Surrogate-model predictions:

[ML-r²SCAN] Mg5Sr2O7 (C2/m), (10-2) surface: surface energy = 0.80 J/m2
[ML-r2SCAN with HSE06 band edges] FeCo2Ga on InP(001) (remark: this method failed a lab check): electron barrier = 0.33 eV
[ML-r2SCAN+U+rVV10 and HSE06] rhombohedral Sn₂MnI₂Br₄ (R3̄m, No. 166): electronic permittivity = 5.01
[ML-r²SCAN] Ba2Nd2TaW3N11 (Cc): hole mass = 3.20 m_e